Machine-learning estimates, not calculations

4H-SiC, one Cl atom in place of a host C atom immediately neighbouring substitutional Sn on the C site
functional: surrogate HSE06
reaction energy gain for Cl_C(-1) + Sn_C(0) → Cl_C–Sn_C(-1): 0.16 eV

HfO2 [Pca21], nearest-neighbor pair of a Ni interstitial and Sn on the Hf site
functional: ML-estimated HSE06
remark: shallow levels aren't counted
transition level above valence band (-3/-4): 5.62 eV

alpha-Al2O3, C replacing an Al atom paired with an extra, interstitial F atom
functional: ML-HSE06
stabilization energy of the pair in C_Al(+1) + F_i(0) → C_Al–F_i(+1): 1.33 eV